Al3Sc(111) on Si3N4(10−10) (α-silicon nitride structure) by ML-r²SCAN+rVV10 (remark: this method failed a lab check) => work of adhesion (lesser of the work of separation and twice the metal surface energy) 2.4 J m-2
interface between nickel monoaluminide (110) and WC-terminated ditungsten carbide (110) by ML-r²SCAN+rVV10 (remark: this method failed a lab check) => work of adhesion (lesser of the work of separation and twice the metal surface energy) 3.5 J m-2
interface between indium(101) and Sn-terminated calcium stannate (010) by ML-r²SCAN+rVV10 (remark: this method failed a lab check) => work of adhesion (lesser of the work of separation and twice the metal surface energy) 1.0 J m-2
interface between palladium(001) and B-terminated vanadium diboride (0001) by ML-r²SCAN+rVV10 (remark: this method failed a lab check) => work of adhesion (lesser of the work of separation and twice the metal surface energy) 4.3 J m-2
interface between ruthenium(0001) and Pd-terminated PdCoO2(0001) by ML-r²SCAN+rVV10 (remark: this method failed a lab check) => work of adhesion (lesser of the work of separation and twice the metal surface energy) 4.9 J m-2
interface between silver(001) and zinc gallate (001) by ML-r²SCAN+rVV10 (remark: this method failed a lab check) => work of adhesion (lesser of the work of separation and twice the metal surface energy) 1.0 J m-2
Ni(001) on HfSi2(101) (C49 structure) by ML-r²SCAN+rVV10 (remark: this method failed a lab check) => work of adhesion (lesser of the work of separation and twice the metal surface energy) 4.3 J m-2
interface between scandium(0001) and N-terminated tungsten carbide-type tantalum nitride (0001) by ML-r²SCAN+rVV10 (remark: this method failed a lab check) => work of adhesion (lesser of the work of separation and twice the metal surface energy) 2.9 J m-2
Ce(001) on IrSi(011) (MnP structure) by ML-r²SCAN+rVV10 (remark: this method failed a lab check) => work of adhesion (lesser of the work of separation and twice the metal surface energy) 3.0 J m-2
interface between iridium(001) and Ti-terminated Ti2AlC(0001) by ML-r²SCAN+rVV10 (remark: this method failed a lab check) => work of adhesion (lesser of the work of separation and twice the metal surface energy) 6 J m-2
interface between osmium(0001) and dititanium nitride (111) by ML-r²SCAN+rVV10 (remark: this method failed a lab check) => work of adhesion (lesser of the work of separation and twice the metal surface energy) 4.1 J m-2
interface between tin(100) and lanthanum phosphate (001) by ML-r²SCAN+rVV10 (remark: this method failed a lab check) => work of adhesion (lesser of the work of separation and twice the metal surface energy) 0.46 J m-2
interface between rhenium(0001) and lithium metasilicate (100) by ML-r²SCAN+rVV10 (remark: this method failed a lab check) => work of adhesion (lesser of the work of separation and twice the metal surface energy) 0.6 J m-2
interface between Pt3Sn(111) and calcium molybdate (001) by ML-r²SCAN+rVV10 (remark: this method failed a lab check) => work of adhesion (lesser of the work of separation and twice the metal surface energy) 0.6 J m-2
interface between cobalt(0001) and C54-type titanium disilicide (111) by ML-r²SCAN+rVV10 (remark: this method failed a lab check) => work of adhesion (lesser of the work of separation and twice the metal surface energy) 3.5 J m-2
interface between chromium(110) and dinickel silicide (210) by ML-r²SCAN+rVV10 (remark: this method failed a lab check) => work of adhesion (lesser of the work of separation and twice the metal surface energy) 4.4 J m-2
interface between niobium(110) and yttrium diboride (10−11) by ML-r²SCAN+rVV10 (remark: this method failed a lab check) => work of adhesion (lesser of the work of separation and twice the metal surface energy) 3.5 J m-2
interface between molybdenum(110) and V-terminated trivanadium silicide (001) by ML-r²SCAN+rVV10 (remark: this method failed a lab check) => work of adhesion (lesser of the work of separation and twice the metal surface energy) 4.9 J m-2
interface between magnesium(0001) and Ta-terminated ditantalum nitride (0001) by ML-r²SCAN+rVV10 (remark: this method failed a lab check) => work of adhesion (lesser of the work of separation and twice the metal surface energy) 1.3 J m-2
interface between zinc(0001) and niobium carbide (110) by ML-r²SCAN+rVV10 (remark: this method failed a lab check) => work of adhesion (lesser of the work of separation and twice the metal surface energy) 1.1 J m-2
Au(001) on Al-ended Ti2AlC(0001) (211 MAX structure) by ML-r²SCAN+rVV10 (remark: this method failed a lab check) => work of adhesion (lesser of the work of separation and twice the metal surface energy) 2.9 J m-2
interface between iridium(001) and WC-terminated ditungsten carbide (110) by ML-r²SCAN+rVV10 (remark: this method failed a lab check) => work of adhesion (lesser of the work of separation and twice the metal surface energy) 5 J m-2
interface between CuZn(110) and lanthanum scandate (001) by ML-r²SCAN+rVV10 (remark: this method failed a lab check) => work of adhesion (lesser of the work of separation and twice the metal surface energy) 1.1 J m-2
interface between cobalt(0001) and ditungsten boride (101) by ML-r²SCAN+rVV10 (remark: this method failed a lab check) => work of adhesion (lesser of the work of separation and twice the metal surface energy) 4.8 J m-2
interface between beryllium(0001) and Nb-terminated niobium diboride (0001) by ML-r²SCAN+rVV10 (remark: this method failed a lab check) => work of adhesion (lesser of the work of separation and twice the metal surface energy) 4.0 J m-2
interface between gallium(010) and boron arsenide (110) by ML-r²SCAN+rVV10 (remark: this method failed a lab check) => work of adhesion (lesser of the work of separation and twice the metal surface energy) 1.6 J m-2
interface between tin(100) and C49-type titanium disilicide (001) by ML-r²SCAN+rVV10 (remark: this method failed a lab check) => work of adhesion (lesser of the work of separation and twice the metal surface energy) 1.2 J m-2
TiN(001) on La2SiO5(100) (X1 oxyorthosilicate structure) by ML-r²SCAN+rVV10 (remark: this method failed a lab check) => work of adhesion (lesser of the work of separation and twice the metal surface energy) 1.1 J m-2
interface between Pt3Sn(111) and Ta-terminated tungsten carbide-type tantalum nitride (10−12) by ML-r²SCAN+rVV10 (remark: this method failed a lab check) => work of adhesion (lesser of the work of separation and twice the metal surface energy) 3.3 J m-2
interface between silver(111) and strontium molybdate (112) by ML-r²SCAN+rVV10 (remark: this method failed a lab check) => work of adhesion (lesser of the work of separation and twice the metal surface energy) 0.6 J m-2
interface between ruthenium aluminide (110) and titanium monosilicide (210) by ML-r²SCAN+rVV10 (remark: this method failed a lab check) => work of adhesion (lesser of the work of separation and twice the metal surface energy) 3.8 J m-2
interface between yttrium(0001) and zinc fluoride (100) by ML-r²SCAN+rVV10 (remark: this method failed a lab check) => work of adhesion (lesser of the work of separation and twice the metal surface energy) 2.1 J m-2